Machine-learning estimates, not calculations

Cu(001) on Sr-ended SrVO3(001) (cubic perovskite structure) by ML-predicted r²SCAN+rVV10 (remark: this method has passed no lab check, and failed one on pairs that react) => work of separation 1.01 J/m^2
rhombohedral Sb (0001) with an orthorhombic CuSe$_{2}$ (010) overlayer by ML-predicted r²SCAN+rVV10 => work of separation 0.41 J/m^2
cubic Lu$_{2}$Ti$_{2}$O$_{7}$ (110) with an orthorhombic P$_{2}$O$_{5}$ (100) overlayer by ML-predicted r²SCAN+rVV10 => work of separation 0.38 J/m^2
orthorhombic YAlO$_{3}$ (100) with a trigonal Ta$_{2}$N (10-10) overlayer by ML-predicted r²SCAN+rVV10 (remark: this method failed a lab check: work of separation) => work of separation 2.23 J/m^2
orthorhombic Sb$_{2}$Se$_{3}$ (100) with a cubic TmIn$_{3}$ (110) overlayer by ML-predicted r²SCAN+rVV10 (remark: this method failed a lab check: work of separation) => work of separation 1.25 J/m^2
monoclinic MgGeO$_{3}$ (11-1) with a monoclinic LaNbO$_{4}$ (22-1) overlayer by ML-predicted r²SCAN+rVV10 => work of separation 1.27 J/m^2
TiSi$_{2}$ (111) [Fddd] with a cubic Co$_{2}$MnSi (110) overlayer by ML-predicted r²SCAN+rVV10 => work of separation 3.12 J/m^2
cubic CuCl (100) with an orthorhombic CdP$_{2}$ (100) overlayer by ML-predicted r²SCAN+rVV10 => work of separation 0.93 J/m^2